Estimated by a model fitted to DFT

Crystal	Theory	Work of separation [J/m²]
SrSn (010)/Ru (10-10)	surrogate r2SCAN+rVV10	2.11